ML-r2SCAN+rVV10 gives CsLiI2 (P4/nmm) a phonon band centre of 103 cm-1.
ML-r2SCAN+rVV10 predicts that ScH6P3O6 (R-3) has a phonon band centre of 799 cm-1.
ML-r2SCAN gives Hf3Sc5N8 (R-3m) a phonon band centre of 365 cm-1.
ML-r2SCAN+U gives FePd4Bi4BaO13 (P4/m) a phonon band centre of 297 cm-1.
ML-r2SCAN gives Hf2CO (I41/amd) a phonon band centre of 325 cm-1.
ML-r2SCAN predicts that iron(III) sulfate (R-3) has a phonon band centre of 511 cm-1.
ML-r2SCAN+rVV10 gives Ni2AsTe2 (P63/mmc) a phonon band centre of 154 cm-1.
ML-r2SCAN predicts that CaYAlO4 (Aem2) has a phonon band centre of 373 cm-1.
ML-r2SCAN+U gives MoVAuO6 (P4_2nm) a phonon band centre of 357 cm-1.
ML-r2SCAN+rVV10 predicts that Si2Ag4SnTe3Se4 (P-1) has a phonon band centre of 138 cm-1.
ML-r2SCAN predicts that Zr6Fe4B2S6O15 (P21) has a phonon band centre of 377 cm-1.
ML-r2SCAN gives AgTeO4 (P2_1/c) a phonon band centre of 359 cm-1.
ML-r2SCAN+rVV10 gives caesium cadmium chloride (Pnma) a phonon band centre of 122 cm-1.
ML-r2SCAN+rVV10 gives Cd7ZnH16S16 (P-1) a phonon band centre of 619 cm-1.
ML-r2SCAN+U predicts that CeB4O6(OH)2F (Cc) has a phonon band centre of 755 cm-1.
ML-r2SCAN+rVV10 predicts that scandium oxychloride (Pmmn) has a phonon band centre of 299 cm-1.
ML-r2SCAN+rVV10 predicts that gallium sesquisulfide (P1) has a phonon band centre of 231 cm-1.
ML-r2SCAN+rVV10 gives Y6Se3S2 (R-3m) a phonon band centre of 162 cm-1.
ML-r2SCAN+U gives Mn2ZrY3Sr6O15 (P2_1/m) a phonon band centre of 282 cm-1.
ML-r2SCAN gives BeHoSmO4 (C2/m) a phonon band centre of 386 cm-1.
ML-r2SCAN predicts that Al2AsP (P-4m2) has a phonon band centre of 274 cm-1.
ML-r2SCAN+U predicts that 4H-Mn2SrBaO6 has a phonon band centre of 342 cm-1.
ML-r2SCAN gives Ba2InAl3O8 (R3m) a phonon band centre of 380 cm-1.
ML-r2SCAN gives PdSr2O6 (Fm-3m) a phonon band centre of 306 cm-1.
ML-r2SCAN gives ZrAl2K2S4 (C2/m) a phonon band centre of 205 cm-1.
ML-r2SCAN predicts that Ca8Cd3Tc6P10Pd10 (Cmm2) has a phonon band centre of 185 cm-1.
ML-r2SCAN predicts that CuAlTe2 (P2_1/c) has a phonon band centre of 148 cm-1.
ML-r2SCAN+U predicts that RbWOBr4 (C2/m) has a phonon band centre of 160 cm-1.
ML-r2SCAN gives TaLaLiKO5 (P4/nmm) a phonon band centre of 325 cm-1.
ML-r2SCAN+rVV10 predicts that UAt (C2/m) has a phonon band centre of 76 cm-1.
ML-r2SCAN gives NdKO2 (R-3m) a phonon band centre of 235 cm-1.
ML-r2SCAN+U predicts that Sr2NbWO6 (P21/c) has a phonon band centre of 311 cm-1.